Estimates, from a fitted model

Columns: ML-estimated band gap [eV]; ML-estimated thermal conductivity [W/(m K)]; ML-estimated highest phonon frequency [cm-1]
Cl6Cs1.98GdLiRb0.02 = 6.2 0.78 279
InZn4As0.99Cl5.01 = 3.0 1.06 334
BaSrZnCl2O2 = 4.0 1.42 485
SrNb2P2Se11 = 1.4 1.00 490
LiRu0.06Nb2.94Bi4O12 = 2.8 1.17 838
orthorhombic EuCaO3 (europium calcium oxide) (Pnma) = 3.0 4.16 597
Nd4Ge3Se12 = 1.5 0.87 281
CaLa2Zr3O10 = 5.1 1.62 754